compound; symmetry; system; functional; remark; result
hexagonal Re(0001) on a cubic CaSe(100) substrate; -; -; ML-r2SCAN+rVV10; this method failed a lab check; interface separation energy 1.22 J m-2
Nb4N5 in contact with ZnO(10-10); -; -; ML-r2SCAN with HSE06 band edges; this method failed a lab check; Schottky barrier Φn -0.07 eV
Y-Sc-Cu compound Y5ScCu6; Immm, No. 71; (114) surface; ML-r2SCAN meta-GGA; -; surface energy γ 1.22 J m-2
Pt(001) on top of Al-terminated V2AlC(0001) (211 MAX structure); -; -; ML-r2SCAN+rVV10; this method failed a lab check; work of interfacial separation per unit area 5.20 J m-2
Tm-Ru-Al compound Tm2Ru2Al3; C2/m, No. 12; -; ML-r2SCAN meta-GGA; -; formation energy from the elements -0.69 eV atom⁻¹
Ag(111) on top of Y2Si2O7(111) (thortveitite structure); -; -; ML-r2SCAN+rVV10; this method failed a lab check; work of interfacial separation per unit area 0.64 J m-2
W3Zr gate on ZrO2; -; -; ML-r2SCAN meta-GGA; a learned potential made the glass; rigid work of separation 3.57 J m-2
SrFe2(P2O7)2; P-1; -; ML-r2SCAN+U; without LO-TO splitting; highest Γ-point phonon frequency 1240 1/cm
amorphous La44Ti37Ta11As8 oxide; -; -; ML-HSE06 hybrid DFT; a learned potential made the glass; estimated bandgap energy with band tails included 4.65 eV
barium bismuth iridium oxide Ba3BiIr2O9; C2/c, No. 15; -; ML-r2SCAN meta-GGA; without LO-TO splitting; highest Γ-point phonon frequency 706 1/cm
Ag8GeTe6; P1; -; ML-GW (G0W0 from r2SCAN); -; estimated bandgap energy 0.62 eV
PbYTeSeBr (0001); R-3m, No. 166; -; ML-r2SCAN+rVV10; -; ionization potential (IP) 5.80 eV
orthorhombic Au2O3(110)/tetragonal CuInSe2(110) junction; -; -; ML-r2SCAN+rVV10 with HSE06 band edges; -; barrier height for holes going from Au2O3 to CuInSe2 -0.69 eV
a-Ga15Si17Se68; -; -; ML-r2SCAN+D3; a learned potential made the glass; per-atom formation energy -0.40 eV atom⁻¹
amorphous 61.8HfO2·25.8ZrO2·12.4Ga2O3; -; -; ML-r2SCAN+rVV10; a learned potential made the glass; energy of formation ΔEf -3.39 eV atom⁻¹
magnesium cadmium telluride MgCd2Te3; Cc, No. 9; -; ML-r2SCAN+rVV10, quasi-harmonic to first order; -; direction-averaged linear expansion coefficient αL(300 K) computed with the r2SCAN functional 4.8 10⁻⁶/K
rhombohedral GeSb2Te4(0001) on a hexagonal Ru(10-10) substrate; -; -; ML-r2SCAN+rVV10; this method failed a lab check; interface separation energy 2.42 J m-2
CuGa2 in contact with InGaAs2(001); -; -; ML-r2SCAN with HSE06 band edges; this method failed a lab check; Schottky barrier Φn 0.02 eV
thallium dysprosium telluride TlDyTe2; R-3m, No. 166; -; ML-r2SCAN and r2SCAN+rVV10; -; optical permittivity ε_opt 9.0
Pd(111)/1L-GeSe; -; -; ML-r2SCAN+rVV10 with HSE06 band edges; this method failed a lab check; Schottky barrier Φn 0.91 eV
CaVO3F; C2/m, No. 12; F-on-O antisite (F(O)), in the growth that favours it most; ML-r2SCAN with HSE06 band edges; further charges may be stable; formation energy (EF = Eg/2) -0.01 eV
NiSbBO5; C2/c, No. 15; -; ML-r2SCAN meta-GGA; -; compression modulus 189 GPa
Ga3Mn; Pm-3n; Mn and Ga on each other's sites, charge: 0; ML-r2SCAN meta-GGA; -; antisite pair formation energy (nearby sites) 1.29 eV
cubic NaF(100)/rhombohedral Ba3As2O8(0001) junction; -; -; ML-r2SCAN+rVV10 with HSE06 band edges; -; barrier height for holes going from NaF to Ba3As2O8 -2.06 eV